Machine-learning estimates, not calculations

formula; method; separation work [J/m²]
I4/mcm Ir3Si(101) on I4/mmm La2BiO2(103); ML-r²SCAN+rVV10; 2.15
HoAs(100) [Fm-3m] with a V(100) [Im-3m] overlayer; ML-r²SCAN+rVV10; 2.65